Estimated by a model fitted to DFT

[estimated r²SCAN+rVV10] LiGa(110) on FePd(101): interface separation energy = 2.5 J m-2